Estimated by a model fitted to DFT

At the estimated r2SCAN+rVV10 level, Cmc21 BaMgF4(010)/R3m InSe(0001) shows an ideal work of separation of 0.22 J/m2. According to estimated r2SCAN+rVV10, P-62m CaAgP(10-10) on I4122 CdAs2(100) has an ideal work of separation of 1.31 J/m2. According to estimated r2SCAN+rVV10, Fm-3m LaTe(100)/Fm-3m PbS(100) (remark: this method failed a lab check: work of separation) has an ideal work of separation of 0.97 J/m2. According to estimated r2SCAN+rVV10, Fm-3m Ag(100)/Pm-3n V3Si(100) has an ideal work of separation of 2.59 J/m2. According to estimated r2SCAN+rVV10, P4/mmm NbRu(111)/P6/mmm YCu5(10-10) has an ideal work of separation of 3.54 J/m2. At the estimated r2SCAN+rVV10 level, Pm-3m TbHg(111)/Pm-3m MgAu(111) shows an ideal work of separation of 2.31 J/m2. At the estimated r2SCAN+rVV10 level, Im-3m Mo(110)/I-42m Ag2BaGeS4(100) (remark: this method failed a lab check: work of separation) shows an ideal work of separation of 2.33 J/m2. At the estimated r2SCAN+rVV10 level, P4/mcc TaTe4(100)/Fm-3m PrH2(111) shows an ideal work of separation of 1.16 J/m2. At the estimated r2SCAN+rVV10 level, P63/mmc Ti2AlC(0001)/Pm-3m HoTl(111) shows an ideal work of separation of 2.93 J/m2. At the estimated r2SCAN+rVV10 level, Fd-3m PrMg2(100)/I41md NbP(001) shows an ideal work of separation of 2.95 J/m2. At the estimated r2SCAN+rVV10 level, BN(110) (zinc blende type) with a Pb(111) overlayer (remark: this method failed its lab check) shows an ideal work of separation of 0.61 J/m2. According to estimated r2SCAN+rVV10, Cmcm BaPd(010)/P-3m1 MgAl2C2(10-11) (remark: this method failed a lab check: work of separation) has an ideal work of separation of 0.81 J/m2.